At the ML-r²SCAN+rVV10 level, AsHgNaS4 (I-4) shows a shear modulus of 8.7 GPa.

At the ML-r²SCAN level, Ga13La9P3Pt12Sr3 (P63/mmc) shows a shear modulus of 38.3 GPa.

According to ML-PBEsol, AlHf2O3 (P-1) has a shear modulus of 89 GPa.

According to ML-r²SCAN, Co15Ni2Sn (R-3m) has a shear modulus of 79 GPa.